Surrogate-model predictions

Compound, Theory, Remark, Work of separation [J/m²]
cubic GaSb (110) on a monoclinic HfSe3 (001) substrate, surrogate r²SCAN+rVV10, -, 0.22
Pm-3m Ba3SnO(110) on Pnma NdGaO3(100), surrogate r²SCAN+rVV10, this method failed a lab check: work of separation, 1.07
cubic Mo3Al2C (100) on a cubic ScAl3 (111) substrate, surrogate r²SCAN+rVV10, -, 3.33
cubic ThRh3 (100) on a tetragonal BaMoO4 (001) substrate, surrogate r²SCAN+rVV10, this method failed a lab check: work of separation, 1.18
cubic NiAl (110) on a cubic KMgF3 (100) substrate, surrogate r²SCAN+rVV10, this method failed a lab check: work of separation, 0.56
hexagonal NiAs (10-11) on a cubic Ni (100) substrate, surrogate r²SCAN+rVV10, -, 3.59
Fm-3m ScS(100) on P63/mmc Ta3AlC2(0001), surrogate r²SCAN+rVV10, -, 2.33
P63/mcm Y5Ge3(10-10) on Amm2 La4O4Se3(100), surrogate r²SCAN+rVV10, this method failed a lab check: work of separation, 1.9
monoclinic Sr2Ru3O10 (10-1) on a tetragonal MoO2 (001) substrate, surrogate r²SCAN+rVV10, -, 2.37
hexagonal HfB2 (11-20) on a monoclinic SrSiO3 (11-1) substrate, surrogate r²SCAN+rVV10, this method failed a lab check: work of separation, 1.24
tetragonal Co2B (101) on a tetragonal CuInS2 (101) substrate, surrogate r²SCAN+rVV10, this method failed a lab check: work of separation, 1.73
Fm-3m VH2(111) on P63/m Ba4Ta2O9(0001), surrogate r²SCAN+rVV10, this method failed a lab check: work of separation, 0.35
orthorhombic Ru5Si3 (110) on a cubic PtSn2 (110) substrate, surrogate r²SCAN+rVV10, -, 2.72
cubic Al (111) on an orthorhombic Ir2Si (100) substrate, surrogate r²SCAN+rVV10, -, 4.61
tetragonal FePt (001) on a triclinic CaGe2O5 (100) substrate, surrogate r²SCAN+rVV10, this method failed a lab check: work of separation, 2.08
Fm-3m ScS(100) on Pnma GdScO3(100), surrogate r²SCAN+rVV10, this method failed a lab check: work of separation, 1.24
P21/c MoO2(100) on P-6m2 WN(0001), surrogate r²SCAN+rVV10, -, 3.35
cubic SrTl (111) on a tetragonal Ta4N5 (001) substrate, surrogate r²SCAN+rVV10, -, 1.48
cubic TiC (100) on a hexagonal ZrB2 (10-11) substrate, surrogate r²SCAN+rVV10, -, 2.93
tetragonal IrO2 (100) on a cubic Mo (111) substrate, surrogate r²SCAN+rVV10, -, 4.15
hexagonal ZrNi3 (10-10) on an orthorhombic WTe2 (001) substrate, surrogate r²SCAN+rVV10, -, 1.43
rhombohedral Ni3C (01-12) on an orthorhombic Al4CO4 (110) substrate, surrogate r²SCAN+rVV10, this method failed a lab check: work of separation, 1.39
cubic Rh (110) on a hexagonal TaB2 (10-11) substrate, surrogate r²SCAN+rVV10, -, 4.22
cubic YIr2 (111) on a cubic YbIn (100) substrate, surrogate r²SCAN+rVV10, -, 3.1